Estimates, from a fitted model

# ML-estimated thermal conductivity [W m⁻¹ K⁻¹]; ML-estimated temperature of fusion [kelvins]; ML-estimated Debye temperature [K]; ML-estimated highest zone-center phonon frequency [cm⁻¹]; ML-estimated bulk modulus K [GPa]
Ca4.93Nd0.07P3O12F: 2.0 1937 550 1124 100
Y2SnS5: 1.5 1582 330 359 80
CsY(WO4)2: 2.5 1597 300 926 100
Gd3C5O12 (Ia-3d): 3.0 1228 380 1654 80
NaDyTe2: 1.7 1559 190 157 31
CdInPTe: 4.0 1159 210 301 54
Si3P2O9: 5.3 975 470 1251 32
AsSe3: 1.4 495 160 290 13